Predictions of a model fitted to DFT for real and hypothetical materials

Crystal, Theory, Remark, Predicted gap with tail states [eV]
amorphous Ta83Sc8La5Mg4 oxide, ML-HSE06, a learned potential made the glass, 4.63
"non-crystalline Si-Sc-La-O-N (cation ratio Si:Sc:La = 76:15:9, N/(N+O) = 0.07)", ML-r2SCAN, a learned potential made the glass, 3.81